Estimated by a model fitted to DFT

alpha-quartz GeO2, 1NN complex of Cu substituting for Ge with F substituting for O
functional: surrogate HSE06
neutral complex dissociation energy: 5.32 eV

alpha-SnO, nearest-neighbour pair of substitutional Cl on the O site and K at a site normally held by Sn
functional: ML-predicted HSE06
association energy for Cl_O(+1) + K_Sn(-1) → Cl_O–K_Sn(0): 0.37 eV

polar orthorhombic HfO2, Fe atom occupying a Hf site next to a Zr atom occupying a Hf site
functional: ML-HSE06
binding energy of the neutral pair: 0.03 eV

wurtzite AlN, Mg on Al's site next to Sc on Al's site
functional: ML-estimated HSE06
defect-pair binding energy for Mg_Al(-1) + Sc_Al(0) → Mg_Al–Sc_Al(-1): 0 eV

wurtzite GaN, cadmium substituting for gallium paired with an iron interstitial
functional: ML-estimated HSE06
charge-conserving binding energy for Cd_Ga(0) + Fe_i(+2) → Cd_Ga–Fe_i(+2): 1.43 eV

zircon, ZrSiO4, nearest-neighbor pair of a vacancy on the silicon site and iron in place of one zirconium atom
functional: estimated HSE06
pair binding energy at total charge -5: -1.08 eV

fluorite CaF2, Al_Ca substitutional defect immediately neighbouring Cd substituting for Ca
functional: ML-HSE06
pair binding energy for a Fermi level at mid-gap: 0.3 eV

2H-WS2, F on S's site next to In on W's site
functional: ML-estimated HSE06
energy released by the reaction F_S(+1) + In_W(-1) → F_S–In_W(0): 1.35 eV

HfZrO4 (Pc), nearest-neighbour pair of K at an interstitial site and Al occupying one Zr site, an ordered alloy
functional: ML-estimated HSE06
fixed-charge binding energy for Al_Zr(-1) + K_i(+1) → Al_Zr–K_i(0): 0.82 eV

β-Si3N4 (P63/m), Fe on Si's site next to interstitial Fe
functional: ML-predicted HSE06
binding energy (positive if they attract) (Fermi level at mid-gap): 1.53 eV

low quartz (SiO2), C_O-Ca_Si pair
functional: estimated HSE06
binding energy for C_O(0) + Ca_Si(-1) → C_O–Ca_Si(-1): 2.65 eV

3C-SiC, Co at a site normally held by C paired with Au occupying one Si site at nearest-neighbour distance
functional: estimated HSE06
complex binding energy, Au_Si(-1) + Co_C(+1) → Au_Si–Co_C(0): 3.01 eV

bixbyite Y2O3, complex of Li at a site normally held by Y and Li on the Y sublattice at nearest-neighbour separation
functional: surrogate HSE06
binding energy (positive if they attract) (Li_Y(0) + Li_Y(+1) → Li_Y–Li_Y(+1)): 1.61 eV

zinc-blende ZnTe, W on Zn's site next to interstitial H
functional: ML-estimated HSE06
neutral-state association energy: 1.72 eV

zinc-blende ZnSe (F-43m), Sn substituting for Zn with Cl on the Se sublattice as its nearest neighbour
functional: estimated HSE06
binding energy (positive if they attract) (Cl_Se(+1) + Sn_Zn(0) + e⁻ → Cl_Se–Sn_Zn(0)): 0.66 eV

wurtzite ZnO (P63mc), first-neighbour pair formed by Cl at a site normally held by O and a single Ni atom replacing Zn
functional: ML-HSE06
energy lowering upon pairing, Cl_O(+1) + Ni_Zn(0) → Cl_O–Ni_Zn(+1): 0.12 eV